Estimates, from a fitted model

For each compound: ML-estimated melting point [kelvins]; ML-estimated coefficient of linear thermal expansion [10⁻⁶/K]; ML-estimated hardness [GPa]; ML-estimated volume per atom [Å³ per atom]; ML-estimated thermal conductivity [W/(m K)]
bromine monochloride (BrCl): 220, 50.4, 0.46, 30.6, 1.24
Ba2TiNi2B2S9: 1400, 14.3, 3.7, 20.0, 1.02
sodium thulium rhenium oxide NaTm2ReO7: 1700, 12.7, 8, 12.30, 1.46
TaCu2 intermetallic: 1500, 10.5, 5.5, 13.64, 45.8
AsP4Cl3O10: 520, 22.7, 2.5, 16.67, 1.74
cubic YbCu3 intermetallic (Pm-3m, no. 221): 1100, 17.1, 2.8, 16.02, 51
thallium mercury dysprosium sulfide TlHgDyS3: 1100, 12.0, 1.3, 25.0, 0.63
Tl0.96Pt0.04: 510, 30.2, 0.32, 28.2, 20.4